# A fitted model's guesses for known or invented materials

The (10-1) surface of La12In7Ga9C3 in P1 was studied in ML-r2SCAN, where its work function Φ equals 3.1 eV.
Within ML-r2SCAN, a (112)-oriented Ti2Rh surface in I4/mmm, tetragonal is found to have a work function Φ of 3.7 eV.
Within ML-r2SCAN, a (10-2)-oriented La2V4MoN6 surface in P21/m, monoclinic is found to have a work function Φ of 2.8 eV.
Within ML-r2SCAN, a (101)-oriented Ga3Ge2P9Pd6 surface in C2/m, monoclinic is found to have a work function Φ of 5.1 eV.